| formula | symmetry | system | method | remark | result |
|---|---|---|---|---|---|
| Mg15PtS16 | Im-3m | (321) surface, from the bulk band edges | ML-HSE06 | - | VBM depth below vacuum 5.37 eV |
| NiFeO2 | I41/amd | - | ML-r2SCAN+U | - | ΔH_f -1.29 eV/atom |
| Ag3Sn4Pd2Au6 | P2 | - | ML-r2SCAN | - | G-modulus 21.2 GPa |
| amorphous SiO2/HfO2 with an oxide layer of 75% Si and 25% Al | - | - | ML-r2SCAN | a learned potential made the glass; this method failed a lab check; the HfO2 is largely crystalline | threshold voltage shift -0.061 V |
| Y3Mn3Pt2W6O30 | P1 | - | ML-r2SCAN | - | incompressibility 75 GPa |
| TiNb4S4 | C2/m | Nb and Ti on each other's sites, charge: 0 | ML-r2SCAN | - | formation energy of a close antisite pair 0.70 eV |
| HgCu(CN)4 | P42/mcm | - | ML-r2SCAN | without LO-TO splitting | highest optical phonon frequency at Γ 2293 cm-1 |
| Sr3La4Se8 | C2/m | - | ML-r2SCAN+rVV10 | - | estimated bandgap 0.00 eV |
| ordered AlAs0.25P0.75 | Pmn21 | (210) surface | ML-r2SCAN+rVV10 | - | surface energy σ 1.01 J/m2 |
| perovskite KMgH3 (100)/cubic CsBr (110) heterostructure | - | - | ML-r2SCAN+rVV10 with HSE06 band edges | - | barrier height for holes going from KMgH3 to CsBr 1.82 eV |
| Pd | Fm-3m | dilute Ru solute | ML-r2SCAN | - | ΔH_sol (elemental solute reference) 0.49 eV |
| SrScAu2 | P4/mmm | (001) surface | ML-RPBE | - | ΔE_H (RPBE) -0.27 eV |